Surrogate-model predictions

1. P213 CoSi(110) on Pnma IrSi(101): ML-r2SCAN+rVV10 work per unit area to separate the interface into two free surfaces 3.32 J m-2
2. LuNbO4(110) (C2/c)/RbTbSe2(10-14) (R-3m) interface: ML-r2SCAN+rVV10 work per unit area to separate the interface into two free surfaces 0.76 J m-2